Neural-network predictions for possibly hypothetical materials

With ML-r2SCAN meta-GGA, we obtain for ScPd3 on ZnO(0001) a γ_int of -1.29 J/m2.
With ML-r2SCAN meta-GGA, we obtain for the interface between Sr and BeTe(001) a γ_int of -2.74 J/m2.